# Estimates from a network trained on simulations (not simulated directly)

With ML-r2SCAN+rVV10, we obtain for magnesium gallium selenide in #66 (at 300 kelvin) a phonon thermal conductivity of the isotopically pure crystal of 3.06 W m⁻¹ K⁻¹. With ML-HSE06, we obtain for Al–Ti–Si–O glass (13.5 at.% Al, 12.5 at.% Ti, 9.6 at.% Si and 64.4 at.% O) (remark: a learned potential made the glass) a predicted electronic gap counting tail states of 4.34 eV. Calculations on the Li2O(111)/Ga(010) interface with ML-r2SCAN+rVV10 with HSE06 band edges yield a Schottky barrier Φn of 5.30 eV. With ML-HSE06 + spin-orbit coupling, we obtain for a Ga0.25In0.75As/GaSb heterostructure (substrate: InAs(001)) (remark: this method failed a lab check) a conduction band step from the first layer to the second layer of 0.90 eV. With ML-r2SCAN+rVV10 with HSE06 band edges, we obtain for Amm2 BaTiO3(100) on P63/mmc MoTe2(0001) a valence band step from the substrate to the film of -1.82 eV. With ML-r²SCAN, we obtain for a (101)-oriented surface of NiCo in #51 a vacuum work function of 4.75 eV. With ML-r2SCAN, quasi-harmonic to first order, we obtain for Au4Zn13Sc3Mg3 in #25 a mean linear thermal expansion coefficient at room temperature from r2SCAN of 17.2 10⁻⁶/K. With ML-r²SCAN, we obtain for MoLa15Mg8O32 in #12 an E_form of -3.36 eV per atom.